hexagonal K₂P₂ in P6̄2m was studied in ML-r2SCAN and r2SCAN+rVV10, where its ε_inf equals 5.07.
monoclinic Ba₂SiTe₂S₂ in P2₁/m was studied in ML-r2SCAN+rVV10, where its electron effective mass equals 0.56 m_0.
Within ML-DFT-r2SCAN, the (112) facet of tetragonal SnCo₆Cr in P4/mmm is found to have a vacuum work function of 4.72 eV.
non-crystalline SnAsTe (atomic ratio Sn:As:Te = 4:40:56) was studied in ML-r2SCAN+rVV10 (remark: a learned potential made the glass), where its E_form equals 0.10 eV/atom.
The (100) facet of tetragonal FeO₂ in I4/m (from the bulk band edges) was studied in ML-r2SCAN+U, where its ionization potential (IP) equals 7.56 eV.
A pair of B_Sc and Sc_B antisite defects in orthorhombic ScB in Pnma (charge: 0) was studied in ML-DFT-r2SCAN, where its energy required to interchange two atoms on nearby lattice sites equals 7.96 eV.
The point defect V_S in monoclinic Tb₂OS₂ in P2₁/c was studied in ML-DD-RSH-CAM (remark: further charges may be stable; 4f levels left out), where its (0/+) thermodynamic transition level above the valence band edge equals 3.03 eV.
monoclinic Al₃Zr₁₀Hf₂La in P2 was studied in ML-DFT-r2SCAN, where its plasma energy ħω_p equals 2.25 eV.
The (101) facet of monoclinic Ti₁₁SiO₂₄ in C2 (from the bulk band edges) was studied in ML-r2SCAN+U, where its ionization potential (IP) equals 7.54 eV.
The (010) facet of triclinic Mg₇H₄P₆O₂₄ in P1̄ was studied in ML-DFT-r2SCAN, where its ionization potential (IP) equals 7.05 eV.
Within ML-DFT-r2SCAN, tetragonal Pd₄Cu₄CdThS₁₀ in P4/mmm (remark: without LO-TO splitting) is found to have a highest optical phonon frequency at Γ of 386 cm⁻¹.
The (111) facet of cubic Mn₂₃Ba₆ in Fm3̄m was studied in ML-DFT-r2SCAN, where its surface energy γ equals 0.66 J/m².
non-crystalline B–Si–O (24.7 at.% B, 12.7 at.% Si and 62.5 at.% O) was studied in ML-r2SCAN+rVV10 (remark: a learned potential made the glass), where its Young modulus equals 33.2 GPa.
Within ML-r2SCAN+rVV10 with HSE06 band edges, P-31m CaSb2O6(10-12) on Fd-3m C(111) is found to have a valence-band offset (CaSb₂O₆ minus C) of -1.79 eV.
monoclinic Co₂Ca₃O₇ in Cc was studied in ML-r2SCAN+U, where its heat of formation equals -2.11 eV/atom.
Within ML-DFT-HSE06, Ni on Ga's site in AgBeGaSe3 in Cm (remark: further charges may be stable) is found to have a (-/0) thermodynamic transition level above the valence band edge of 0.10 eV.
cubic Ti₄Cu₃BaO₁₂ in Im3̄ was studied in ML-DFT-HSE06, where its heat of formation equals -2.43 eV/atom.
Within ML-DFT-r2SCAN, the (111) facet of orthorhombic AgSr in Cmcm is found to have a surface energy γ of 0.53 J/m².
Within ML-DFT-r2SCAN, BaBe3O4 in P-62c is found to have a static ε_r of 9.5.
Within ML-DFT-r2SCAN, tetragonal NiNa₃KH₆ in I4̄m2 is found to have a heat of formation of -0.22 eV/atom.
Within ML-DFT-HSE06, orthorhombic CrCoMgO₄ in Pna2₁ is found to have an estimated VBM–CBM gap of 3.43 eV.
orthorhombic Co₃Ti₂ZrSiGe₂ in Imm2 was studied in ML-DFT-r2SCAN, where its heat of formation equals -0.68 eV/atom.
triclinic Np₃CsO₉ in P1 was studied in ML-DFT-r2SCAN, where its electron effective mass equals 4.6 m_0.
The point defect V_Ir[0] in orthorhombic Ir₃Fe in Pmmn (Ir-rich regime) was studied in ML-DFT-r2SCAN, where its defect formation enthalpy ΔH_f equals 1.54 eV.
Cu3Se2 on c-BN(001) was studied in ML-r2SCAN with HSE06 band edges (remark: this method failed a lab check), where its n-type Schottky barrier equals 3.58 eV.
1L SnSe₂ contacted by Au(100) was studied in ML-r2SCAN+rVV10 with HSE06 band edges (remark: this method failed a lab check), where its n-type Schottky barrier equals 0.03 eV.
Al₃Mo in contact with SiO₂ was studied in ML-DFT-r2SCAN (remark: a learned potential made the glass; this method failed a lab check), where its effective work function of the metal on the dielectric equals 4.00 eV.
Within an ML model of a dielectric-dependent hybrid+SOC, LaSc₀.₂₅Ga₀.₇₅O₃/Ba₀.₅Ca₀.₅Sn₀.₇₅Ti₀.₂₅O₃, strained to KNbO₃ (001) (remark: this method failed a lab check) is found to have a conduction-band offset (Ba₀.₅Ca₀.₅Sn₀.₇₅Ti₀.₂₅O₃ minus LaGa₀.₇₅Sc₀.₂₅O₃) of -1.73 eV.
Within ML-r2SCAN+rVV10, amorphous Ni74Si26 oxide (remark: a learned potential made the glass) is found to have a Young modulus of 93 GPa.
Within ML-DD-RSH-CAM, the point defect Mg_Y in monoclinic Hf₂Y₂O₇ in P2₁/m (remark: further charges may be stable) is found to have a (-/0) thermodynamic transition level above the valence band edge of 2.05 eV.
The point defect Se_Mg in orthorhombic Cd₃MgSe₄ in Pmn2₁ was studied in ML-r2SCAN+rVV10 with HSE06 band edges (remark: further charges may be stable), where its (0/+) thermodynamic transition level above the valence band edge equals 0.60 eV.
a HfS₃(001) [P2₁/m]/MoTe₂(0001) [P6₃/mmc] junction was studied in ML-r2SCAN+rVV10 (remark: this method failed a lab check), where its work of separation equals 0.31 J/m².